Estimates, from a fitted model

ML-estimated volume per atom [Å³]:
NpAgCO5 | 14.22
PuHf3Mn2Al9 | 16.96
U₂ClO₁₀ | 17.46
CsHf₀.₉Ge₀.₁UTe₅ | 35.0
SmSi₂U | 21.8